Estimated by a model fitted to DFT

## 2H-MoS2 (space group P63/mmc), C on S's site next to interstitial Co
surrogate HSE06 hybrid DFT results
pair binding energy (positive means attraction) for neutral defects: 1.57 eV

## diamond-cubic germanium (space group No. 227), Coᵢ diffusion, +3 charge state
surrogate r2SCAN meta-GGA results
migration barrier: 0.7 eV